| Compound | Space group | Functional | Remark | ω_max(Γ) [cm⁻¹] |
|---|---|---|---|---|
| KCu2VS4 (potassium copper vanadium sulfide) | Ama2 | ML-r2SCAN | without LO-TO splitting | 481 |
| Nd2Mo3O12 (neodymium molybdenum oxide) | P21/c | ML-r2SCAN | without LO-TO splitting | 966 |